Machine-learning estimates, not calculations

Pa-3 RuS2(100) on Pm-3m SrTiO3(100) by estimated r²SCAN+rVV10 -> W_sep 0.9 J/m2
orthorhombic SrCaGe(100)/cubic GaN(110) junction by estimated r²SCAN+rVV10 -> W_sep 1.5 J/m2
cubic TaN(100)/cubic AgCl(100) junction by estimated r²SCAN+rVV10 (remark: this method failed a lab check: work of separation) -> W_sep 1.2 J/m2
hexagonal Zn(0001)/orthorhombic ScSi(010) junction by estimated r²SCAN+rVV10 -> W_sep 1.8 J/m2
hexagonal Ti₂GaC(0001)/cubic perovskite SrMnO₃(111) junction by estimated r²SCAN+rVV10 (remark: this method failed a lab check: work of separation) -> W_sep 4.8 J/m2
Fd-3m LiZn(111) on P4/nmm ZrS(001) by estimated r²SCAN+rVV10 -> W_sep 0.8 J/m2
Pm-3n V3Sb(100) on Fm-3m CoSi2(110) by estimated r²SCAN+rVV10 -> W_sep 3.6 J/m2
orthorhombic perovskite YScO₃(001)/cubic ZrOS(110) junction by estimated r²SCAN+rVV10 -> W_sep 2.1 J/m2
Co2Si-type Ni₂Ge(001)/fcc Cu(100) junction by estimated r²SCAN+rVV10 -> W_sep 3.7 J/m2
film of CuPd(110) on BaO(001) by estimated r²SCAN+rVV10 (remark: this method failed a lab check: a work of adhesion's change between two substrates) -> W_sep 1 J/m2
R-3m MgAl2Se4(0001) on R3c Ag3AsS3(11-20) by estimated r²SCAN+rVV10 -> W_sep 0.2 J/m2
monoclinic ZrTe₃(001)/monoclinic HfTe₃(001) junction by estimated r²SCAN+rVV10 -> W_sep 0.4 J/m2